| Formula | Space group | Method | Theoretical density [g cm⁻³] |
|---|---|---|---|
| As1 H1 Sn1 Te1 | R3m | ML-r²SCAN | 5.0 |
| C11H8O3 | P-1 | ML-r2SCAN+rVV10 | 1.5 |